Machine-learning estimates, not calculations

formula & case & method & remark & 0/-1 charge-state transition energy above the VBM [eV] \\
\hline
monoclinic HfO2 & Zr on the Hf sublattice and a single Mn interstitial on neighbouring sites & ML-HSE06 & shallow levels aren't counted & 4.39 \\